Estimates, from a fitted model

Columns: ML-estimated band-gap energy [eV]; ML-estimated temperature of fusion [K]; ML-estimated static dielectric constant
LaGe3N5 is 3.14 1734 15
Y2Se2.96S0.04O9 (P-1) is 4.62 1054 9
MoIrSe4 is 0.92 1319 15
LiGdMo3O8 is 1.31 1597 16
NiO0.56F0.44 is 3.56 1689 9
ZnS0.07Se0.93 is 2.65 1695 9
Cs6Ga21S34Cl (C2/m) is 3.57 1262 9
BaLi4(BO3)2 is 6.37 1345 9